Machine-learning estimates, not calculations

1. hexagonal GeO2, nearest-neighbour configuration of Se at a site normally held by O and a single Y atom replacing Ge: ML-predicted HSE06 (remark: shallow levels aren't counted) thermodynamic 0/-1 level above the valence band 3.02 eV
2. monoclinic HfO2, Se on O's site next to Zr on Hf's site: ML-HSE06 binding energy of the pair in charge state +4 0.05 eV